Output of a DFT surrogate for known or invented materials

Calculations on Mo<sub>5</sub>FeRh<sub>6</sub> (space group Immm, no. 71) with ML-DFT-PBEsol yield a shear modulus of 149 GPa.
Calculations on the (331) surface of VN (space group F-43m) with ML-DFT (r2SCAN) yield a work function of 3.85 eV.